# Surrogate-model predictions (not first-principles results)

| crystal | space group | case | functional | remark | result |
|---|---|---|---|---|---|
| ScBiTe3 (scandium bismuth telluride) | Pnma | Te-site vacancy | ML-HSE06 | further charges may be stable | (0/-) thermodynamic transition level above the valence band edge 0.81 eV |
| Ca2InMoO3F5 | Cm | - | ML-TASK | - | predicted electronic band gap 2.12 eV |
| ZrSi2SnSe6 | Cmce | - | ML-r2SCAN+rVV10 | without LO-TO splitting | highest-frequency Γ mode without LO–TO splitting 498 cm^-1 |
| CuBe2GaS4 (copper beryllium gallium sulfide) | I-42m | (102) facet | ML-r2SCAN+rVV10 | - | surface energy γ 0.82 J m-2 |